ML-r2SCAN gives Ga₂Mn (I4/mcm, tetragonal) an orientation-averaged linear expansion coefficient α(300 K) of 20 ppm/°C.
ML-r²SCAN+rVV10 predicts that NiAl(110) bonded to MoO₂(1̄01) (remark: this method failed a lab check) has an ideal work of separation of 1.4 J m-2.
ML-r²SCAN+rVV10 predicts that monolayer BiOCl on NbS2 has a W_ad (unrelaxed) of 0.2 J m-2.
ML-r²SCAN+rVV10 gives tetragonal FePd(001)/wurtzite-derived Zn₂PN₃(100) (remark: this method failed a lab check) an ideal work of separation of 2.2 J m-2.
ML-r2SCAN predicts that Va(N)⁰ in Al₂Hf₆N (I4/mmm, tetragonal) (N-rich) has a defect formation enthalpy ΔH_f of 3.7 eV.
ML-HSE06 predicts that AlAs₃Ba₃ (Cmce, orthorhombic) has a high-frequency relative permittivity of 8.0.
ML-PBEsol gives a (001) slab of Ru₉Si₄Y (P2₁, monoclinic) a surface energy γ of 2.5 J m-2.
ML-r2SCAN gives Hf4Pd2W6NO16 (P-62m) a plasma frequency ω_p of 1.8 eV.
ML-r2SCAN predicts that amorphous Si54Zr46 oxynitride with 28% N (remark: a learned potential made the glass) has an ε(0) of 13.
ML-r²SCAN+rVV10 gives monolayer MoSe2 on Cu(100) a W_ad (unrelaxed) of 1.0 J m-2.
ML-r2SCAN predicts that UCu3Se3 (R-3) has a m_e* of 1.1 mₑ.
ML-r²SCAN+rVV10 gives 1L-MoSe₂ contacted by VN(100) a W_ad (unrelaxed) of 0.6 J m-2.